Note: every value here is a machine-learned estimate of the named method's result; none was calculated or measured. Some random noise has been added.

The interfacial work of separation (both surfaces relaxed, impurity retained by the one that binds it more strongly) obtained with ML-r²SCAN for Sb(0001) on CoSi2(110) with 6.7e14 atoms/cm² of H between them (remark: not checked against measurements) is about 0.6 J m⁻².
Our ML-HSE estimate of the E_bind (isolated defects minus complex) for neutral pair from neutral constituents for a substitutional gallium impurity at the tin site paired with the boron interstitial in rutile SnO2 is 3.53 eV.
We consider LiTaO3(10-10) coated with Cr(110), with 12.1 atoms of H per square nanometre at the boundary (remark: not checked against measurements), for which the ML-r²SCAN separation energy per unit area (after relaxation, impurity kept on the side that minimizes the energy) is 0.5 J m⁻².
In this work, the relaxed adhesion energy (work per area to split the interface, minimized over which surface keeps the impurity) for Pt(111) on corundum-type Al2O3(11-20) with 5.6 atoms/nm² of Cr where the two meet (remark: this method failed a lab check: a work of adhesion's change between two substrates) at the ML-r2SCAN+rVV10 level is 1.4 J m⁻².
With the ML-r²SCAN functional, the interfacial dopant segregation energy for interstitial Cl placed at the YGe-on-Si(110) interface (remark: an idealized interface) works out to -3.4 eV.
For the association energy (neutral defects, energy cost of separating the pair) of N on O's site next to Nb on Cu's site in Cu2O (Pn-3m), ML-HSE yields about 1.7 eV.
